SeS2 (space group Pbcn, #60) by ML-r2SCAN+rVV10 -> electron effective mass 0.73 m0
Ti8Se9S3O40 (space group R3m, #160) by ML-r2SCAN+rVV10 -> K0 50.2 GPa
GaSeS glass (atomic ratio Ga:Se:S = 30:54:16) by ML-HSE (remark: a learned potential made the glass) -> predicted band gap excluding tail states 2.28 eV
CdAlAsSe (space group R3m, #160) by ML-HSE -> high-frequency dielectric constant 7.19
InSb4 glass by ML-r2SCAN with HSE06's shift (remark: a learned potential made the glass; this method failed a lab check) -> predicted optical band gap (Tauc) 0.28 eV
(01-18) Mg2TaN2 surface (space group R-3m, #166) by ML-r2SCAN+rVV10 -> surface energy per unit area 1.25 J m⁻²
Au(111) on top of CaSnO3(001) by ML-r2SCAN+rVV10 with HSE06 band edges -> barrier height ΦBn 1.32 eV
Sr2TaN3 (space group C2/c), Ga on Ta's site by ML-HSE (remark: further charges may be stable) -> (0/−) thermodynamic transition level above the valence band edge 1.16 eV
MgMnAl4Te8 (space group P-4) by ML-r2SCAN+rVV10 -> modulus of rigidity 17.4 GPa
GaN/a-Ba0.7Ti0.3O1.3 interface by ML-r2SCAN with hybrid band edges (remark: a learned potential made the glass; this method failed a lab check) -> conduction-band offset ΔEc (insulator minus the semiconductor) 1.55 eV
NaCdPO4 (space group Pnma) by ML-r²SCAN -> modulus of rigidity 38.6 GPa
FeIr2Pt (space group I-4m2, #119), Pt/Fe site exchange, charge: 0 by ML-r²SCAN -> site-exchange energy for two neighboring atoms 0.29 eV
(0001) Sc6SbO12 surface (space group R-3, #148) by ML-r²SCAN -> work function Φ 6.71 eV
(100) ZrSnW2N6 surface (space group P21/c, #14) by ML-r2SCAN+rVV10 -> surface energy per unit area 0.46 J m⁻²
Ag(001) on top of WC-ended W2C(110) by ML-r2SCAN+rVV10 (remark: this method failed a lab check) -> work of separation 2.44 J m⁻²
amorphous Hf46W28Ba19Al7 oxynitride with 64% N by ML-r2SCAN with HSE06's shift (remark: a learned potential made the glass; this method failed a lab check) -> predicted optical band gap (Tauc) 2.96 eV